- AlInN₂(100) [Pmc2₁] [wurtzite (11-20)]/PdF₄(100) [Fdd2]: ML-r2SCAN+rVV10 with HSE06 band edges valence-band edge of AlInN₂ above that of PdF₄ 0.91 eV
- MgSiAs₂(100) [I4̄2d]/BaS₃(001) [P4̄2₁m]: ML-r2SCAN+rVV10 with HSE06 band edges valence-band edge of MgSiAs₂ above that of BaS₃ 0.86 eV